At the ML-r²SCAN+rVV10 level, TiRb2S2Se (P-1) shows an effective hole mass of 2.6 m₀.